YCoCuB6 [C2/m]
functional: ML-DFT (r2SCAN)
density ρ: 5.53 g/cm³

BGaN3H9 [P-3]
functional: ML-hybrid DFT (HSE06)
estimated min. direct gap: 6.03 eV

DyBiB2F12 [Cm]
functional: ML-r²SCAN+SOC
energy separation of the spin-split valence bands: 2.38 meV

ScRu2Ge2 [I4/mmm]
functional: ML-DFT (r2SCAN)
bulk modulus −V(∂P/∂V): 154 GPa

WMo3Se4O4 [P-6m2]
functional: ML-r²SCAN+rVV10 shifted to the HSE06 gap
estimated excess of the optical onset over the energy gap: 0.821 eV

SrCd3Ti4O12 [P31m]
functional: ML-hybrid DFT (HSE06)
estimated min. direct gap: 3.97 eV

Cu2ReBr6 [Ibam]
functional: ML-hybrid DFT (HSE06)
estimated min. direct gap: 1.99 eV

YbZnSi [Imm2]
functional: ML-DFT (r2SCAN)
imaginary part of the dielectric constant due to interband transitions at 1.25 eV: 17.0

CaCoO3 [Pna21]
functional: ML-r²SCAN+U
m_h* (DOS): 8.0 mₑ

Cu3NiB4Pt3Au [Pm]
functional: ML-DFT (r2SCAN)
density of states at the Fermi level: 0.251 per eV per atom

La2PdAgGe2 [P-6m2]
functional: ML-DFT (r2SCAN)
E_coh: 4.61 eV/atom

Y5Al5NiAu11 [Pm]
functional: ML-DFT (r2SCAN)
mean ε2 over 800–2500 nm (interband only, no Drude term): 42.9